Output of a DFT surrogate (not simulated directly).

| Formula | Space group | System | Method | Remark | Result |
|---|---|---|---|---|---|
| P-3m1 MgAl2C2(0001) on Cmcm TlI(010), fit 2 | - | - | ML-r2SCAN+rVV10 with HSE06 band edges | - | valence band offset ΔEv (positive if lower in TlI) 1.26 eV |
| YRhGa5 | P4/mmm | - | ML-PBEsol + SOC | - | room-temperature resistivity 16.5 μΩ cm |
| I4/m Ga2Te5(100) on P63/mmc Li3As(10-10) | - | - | ML-r2SCAN+rVV10 with HSE06 band edges | - | valence band offset ΔEv (positive if lower in Li3As) -0.95 eV |
| amorphous Si41Sr41Y18 oxide | - | - | ML-r2SCAN+rVV10 | a learned potential made the glass | mass density ρm 3.91 g cm⁻³ |
| tetragonal ZnCN2 (zinc cyanamide) | I-42d | nitrogen self-interstitial | ML-r2SCAN with HSE06 band edges | further charges may be stable | charge-state transition level (+/0) referenced to the VBM 1.20 eV |
| tetragonal BaSi2Zn2 | I4/mmm | - | ML-DFT (r2SCAN) | - | direction-averaged coefficient of linear thermal expansion (CLTE) at 300 K 15.8 10⁻⁶/K |
| hexagonal BaBiCo(10-10) | P63/mmc | - | ML-r2SCAN+rVV10 | - | E_surf 0.71 J/m2 |
| SrCaGe(001) covered by BaAgSb(0001) | - | - | ML-r2SCAN+rVV10 with HSE06 band edges | - | valence band offset ΔEv (positive if lower in SrCaGe) 0.19 eV |
| TiSi/a-HfSiO4 stack | - | - | ML-DFT (r2SCAN) | a learned potential made the glass | work of adhesion Wad for rigid separation 1.49 J/m2 |
| rhombohedral AgO4ScSi | R3c | - | ML-DFT (r2SCAN) | without LO-TO splitting | highest Γ-point phonon frequency 995 cm⁻¹ |
| Ni3Pt on amorphous SiO2 | - | - | ML-DFT (r2SCAN) | a learned potential made the glass; this method failed a lab check | eWF 4.51 eV |
| orthorhombic CdInPTe(130) | Pmn21 | - | ML-r2SCAN+rVV10 | - | E_vac − E_VBM 5.46 eV |
| monoclinic C13H9ClN2O4 | P21/m | - | ML-DFT (r2SCAN) | - | modulus of rigidity 5.4 GPa |
| rhombohedral La2O3 (lanthanum oxide) | R-3c | - | ML-DFT (r2SCAN) | - | modulus of rigidity 40.3 GPa |
| triclinic CuGe10H10N2O4 | P-1 | - | ML-r2SCAN+rVV10 | - | estimated energy band gap 1.00 eV |
| trigonal Al34GaGdN36 | P3m1 | - | ML-DFT (r2SCAN) | - | estimated energy band gap 4.11 eV |